Properties predicted by machine learning

formula & symmetry & case & functional & remark & result \\
\hline
amorphous Si72Ti25Cu3 oxide & - & - & ML-r2SCAN+rVV10 & a learned potential made the glass & E 63 GPa \\
ScGa3 on BAs(001) & - & - & ML-DFT (r2SCAN) & - & interface energy per unit area 0.45 J/m^2 \\
Mg2MoSe3 & P-1 & (010) surface & ML-r2SCAN+rVV10 & - & specific surface energy 0.58 J/m^2 \\
InAs/InAlSb (12.5% In) interface on a (110) Al$_{0.75}$Ga$_{0.25}$Sb substrate & - & - & ML-HSE06 with spin–orbit coupling & this method failed a lab check & conduction band offset of the second layer with respect to the first layer 1.51 eV \\
iron trigallide (FeGa$_{3}$) & No. 221 & - & ML-DFT (r2SCAN) & - & shear modulus 56 GPa \\
tetragonal AlGaAs$_{2}$(100) [zincblende (110)] contacted by tetragonal TaP(001) & - & - & ML-r2SCAN+rVV10 with HSE06 band edges & this method failed a lab check & Schottky barrier to the conduction band 1.01 eV \\
Sr$_{2}$Pd$_{2}$Ga & No. 43 & - & ML-DFT (r2SCAN) & - & predicted VBM–CBM gap 0.00 eV \\
Y2AlTl2Te3Br3Cl8 & P-1 & - & ML-r2SCAN+rVV10 & - & valence-band hole effective mass 2.09 m_0 \\